ML estimates for possibly hypothetical materials (not first-principles results)

With ML-r2SCAN meta-GGA, we obtain for a neutral Mn monovacancy (VMn) in Mn-Al compound Mn₂Al (space group Pbcn, #60) (Mn-rich) an E_f of 1.28 eV.